ML-r²SCAN predicts that the Li₂Ge₄O₉ (110) surface in Pmmn has a surface energy per unit area of 0.9 J/m².
ML-r²SCAN gives the Mg₂NbSn (211) surface in P4₂/mmc a surface energy per unit area of 1.2 J/m².
ML-r²SCAN predicts that the Ca₃AgSn₁₂ (221) surface in P4/mmm has a surface energy per unit area of 0.5 J/m².
ML-r²SCAN gives the YCu₄Zn (311) surface in F4̄3m a surface energy per unit area of 1.5 J/m².
ML-r2SCAN+rVV10 predicts that the (111) surface of HgSc2Te4 in Fd-3m has a surface energy per unit area of 0.6 J/m².
ML-r²SCAN gives the MoTi₃S₆ (0001) surface in R3̄ a surface energy per unit area of 0.6 J/m².
ML-r²SCAN gives the Y₂IrP (017) surface in Amm2 a surface energy per unit area of 1.2 J/m².
ML-r²SCAN predicts that the (310) surface of TiGe3F6 in I-43m has a surface energy per unit area of 0.0 J/m².
ML-r²SCAN predicts that the (10-10) surface of V2Mo5N8 in P31m has a surface energy per unit area of 2.6 J/m².
ML-PBEsol gives the Ca₂MnIr₂ (110) surface in C2/c a surface energy per unit area of 1.3 J/m².
ML-r²SCAN gives the YP (101̄0) surface in P6₃/mmc a surface energy per unit area of 1.0 J/m².
ML-r2SCAN+rVV10 gives the Sr₁₁Mg₂₄Sb₂₄ (31̄2̄1) surface in R3̄ a surface energy per unit area of 0.7 J/m².